Approximate values from a learned model (not first-principles results):

rhombohedral GeSb2Te4(0001)/orthorhombic GeSe(001) by ML-r2SCAN+rVV10 with HSE06 band edges → VBO (GeSb2Te4 relative to GeSe) 0.13 eV
Pu2C3 (I-43d) by ML-r²SCAN → heat of formation -0.29 eV per atom
Ti3Sn4Se6S2 (C2/m), (131) surface by ML-r2SCAN+rVV10 → electron work function 4.48 eV
amorphous AlInSbTe (atomic ratio Al:In:Sb:Te = 11:6:13:70) by ML-r2SCAN+rVV10 (remark: a learned potential made the glass) → modulus of elasticity 21.8 GPa